Surrogate-model predictions

{"compound": "3C-silicon carbide", "space_group": "F-43m", "system": "Ni diffusing interstitially, q=+1", "method": "ML-r2SCAN meta-GGA", "migration barrier [eV]": 1.82}